Surrogate-model predictions

compound; case; method; remark; result
rock-salt MgO; Cu on Mg's site next to interstitial F; ML-HSE06; shallow levels aren't counted; (+1/0) level measured from the valence band maximum 0.76 eV
anatase TiO2; interstitial Cr next to interstitial H; ML-HSE06; shallow levels aren't counted; E(+2/+1) − E_VBM 3.35 eV